Learned estimates of DFT results for known or invented materials (not calculations):

Zr<sub>0.76</sub>Al<sub>0.24</sub> glass was studied in ML-r2SCAN (remark: a learned potential made the glass; the modulus is about 15% above a fully relaxed glass's), where its E equals 87 GPa.

amorphous As23S77 was studied in ML-r2SCAN+rVV10 (remark: a learned potential made the glass), where its E equals 11.5 GPa.